Surrogate-model predictions

| formula | functional | work of separation [J/m²] |
|---|---|---|
| Nb₄AlC₃(0001) [P6₃/mmc] on top of ZrNi₃(10-11) [P6₃/mmc] | estimated r2SCAN+rVV10 | 5.03 |
| BaTiO₃(110) [P4mm] on top of ScPdSb(110) [F-43m] | estimated r2SCAN+rVV10 | 1.6 |